Predictions of a model fitted to DFT for known or invented materials (not calculations):

compound  space group  method  result
Li₂MnCl₄  C2, no. 5  ML-DFT-HSE06  high-frequency dielectric constant ε_∞ 2.8
Pb₃In₂Se₆  C2/m, no. 12  ML-DFT-r2SCAN  high-frequency dielectric constant ε_∞ 12
CsLiS  P4/nmm  ML-DFT-r2SCAN  r2SCAN high-frequency relative permittivity 3.8
Cu₈Si₃Ag₂GeMoO₂₁  P1̄, no. 2  ML-DFT-HSE06  high-frequency dielectric constant ε_∞ 4.2
Ba₂Sc₂Se₅  P1̄, no. 2  ML-DFT-r2SCAN  high-frequency dielectric constant ε_∞ 6.5
ZnScInS₄  Imma, no. 74  ML-DFT-HSE06  high-frequency dielectric constant ε_∞ 6.2
Ba₂YInSe₅  Cmc2₁, no. 36  ML-DFT-HSE06  high-frequency dielectric constant ε_∞ 5.9
Mg3B2N4  P21/c  ML-DFT-r2SCAN  high-frequency dielectric constant ε_∞ 3.8
LiNbO2F2  Pc  ML-DFT-r2SCAN  high-frequency dielectric constant ε_∞ 3.6
Mg₂ZnS₃  Cmc2₁, no. 36  ML-r²SCAN and r²SCAN+rVV10  high-frequency dielectric constant ε_∞ 4.2
La3O4(NO3)  P-1  ML-DFT-r2SCAN  high-frequency dielectric constant ε_∞ 3.8
SrCo₂(PO₄)₂  R3̄, no. 148  ML-DFT-HSE06  high-frequency dielectric constant ε_∞ 3.1